Surrogate-model predictions

{"formula": "hexagonal close-packed Lu(10-11) on a hexagonal PdTe(10-11) substrate", "xc": "ML-predicted r2SCAN+rVV10", "work of separation W_sep [J/m²]": 3.4}
{"formula": "B2 LiTl(110) on an orthorhombic Ba2ZnAs2(010) substrate", "xc": "ML-predicted r2SCAN+rVV10", "remark": "this method failed a lab check: work of separation", "work of separation W_sep [J/m²]": 0.6}
{"formula": "rhombohedral Zr3O(0001) on a tetragonal BaTiO3(100) substrate", "xc": "ML-predicted r2SCAN+rVV10", "remark": "this method failed a lab check: work of separation", "work of separation W_sep [J/m²]": 3.3}
{"formula": "tetragonal Mn2Au(001) on a hexagonal LaSeF(10-10) substrate", "xc": "ML-predicted r2SCAN+rVV10", "remark": "this method failed a lab check: work of separation", "work of separation W_sep [J/m²]": 0.7}
{"formula": "tetragonal CuAl2(110) on a cubic RuAl(110) substrate", "xc": "ML-predicted r2SCAN+rVV10", "work of separation W_sep [J/m²]": 3.8}
{"formula": "P6/mmm BaAg5(0001) on P63/mmc InGaO3(0001)", "xc": "ML-predicted r2SCAN+rVV10", "remark": "this method failed a lab check: work of separation", "work of separation W_sep [J/m²]": 1.7}
{"formula": "tetragonal WSi2(101) on a C49 ZrSi2(021) substrate", "xc": "ML-predicted r2SCAN+rVV10", "work of separation W_sep [J/m²]": 2.8}
{"formula": "hexagonal Nb2GaC(0001) on a tetragonal W2B(001) substrate", "xc": "ML-predicted r2SCAN+rVV10", "work of separation W_sep [J/m²]": 5.7}